crystal & symmetry & functional & bulk modulus [GPa] \\
\hline
Ca$_{2}$PaTiBe$_{4}$N$_{7}$ & #9 & ML-r2SCAN+rVV10 & 154 \\
Fe$_{8}$IrS$_{8}$ & #225 & ML-r2SCAN meta-GGA & 79 \\
Cs2KEuF6 & C2/c & ML-r2SCAN meta-GGA & 35.3 \\
V$_{9}$Co$_{7}$ & #221 & ML-r2SCAN meta-GGA & 203 \\
Cs$_{2}$RbEuF$_{6}$ & #14 & ML-r2SCAN meta-GGA & 31.3 \\
Sr$_{2}$Ir$_{2}$In$_{3}$Sn & #8 & ML-r2SCAN meta-GGA & 62 \\
RhMg$_{3}$Al$_{5}$Te$_{9}$ & #6 & ML-r2SCAN+rVV10 & 38.4 \\
YNiAu & Imma & ML-r2SCAN meta-GGA & 123 \\
La$_{4}$IrGa$_{12}$ & #229 & ML-r2SCAN meta-GGA & 77 \\
Mg2Be2FeSnO6 & #2 & ML-r2SCAN+U & 128 \\
LaMg$_{2}$Ge & #123 & ML-r2SCAN meta-GGA & 51.5 \\
WPd2Tc3Al & Pm & ML-r2SCAN meta-GGA & 250 \\